Estimated by a model fitted to DFT

surrogate r2SCAN+rVV10 predicts that PrCd (100)/AgSbF6 (110) (remark: this method failed a lab check: work of separation) has an interfacial work of separation of 5 J/m^2.
surrogate r2SCAN+rVV10 gives Pd7Se4 (100)/ZnGa2S4 (100) (remark: this method failed a lab check: work of separation) an interfacial work of separation of 1.2 J/m^2.
surrogate r2SCAN+rVV10 gives P4/nmm ZrSiS(001) on P42/mnm RuO2(110) an interfacial work of separation of 0.7 J/m^2.
surrogate r2SCAN+rVV10 predicts that TiC (100)/NdMg2 (111) has an interfacial work of separation of 2.2 J/m^2.